Estimates for ideal, clean interfaces

F-43m GaP(110) grown on Pnnm InS(010) by ML-r2SCAN+rVV10 => work of separation per unit area 1.28 J/m2
Pmn2₁ Ag₃PS₄(100) grown on P2₁3 OsSi(100) by ML-r2SCAN+rVV10 => work of separation per unit area 1.83 J/m2
F-43m GaAs(111)A grown on R-3m NaLuS₂(0001) by ML-r2SCAN+rVV10 => work of separation per unit area 0.59 J/m2
Pb(001) bonded to TiSi₂(001) (C49 type) by ML-r2SCAN+rVV10 (remark: this method has passed no lab check, and failed one on pairs that react) => interface separation energy 1.22 J/m2
Fm-3m ThGe(100) grown on Ibam Ba₂ZnAs₂(010) by ML-r2SCAN+rVV10 (remark: this method failed a lab check: work of separation) => work of separation per unit area 0.71 J/m2
Pm-3m BaZrO₃(110) grown on P4₂/mnm MnF₂(100) by ML-r2SCAN+rVV10 => work of separation per unit area 1.45 J/m2
P4mm PbTiO₃(100) grown on P2₁3 FeSi(100) by ML-r2SCAN+rVV10 => work of separation per unit area 1.8 J/m2
Pmmn Cu₃Al(100) grown on R-3c GaBO₃(10-11) by ML-r2SCAN+rVV10 (remark: this method failed a lab check: work of separation) => work of separation per unit area 1.27 J/m2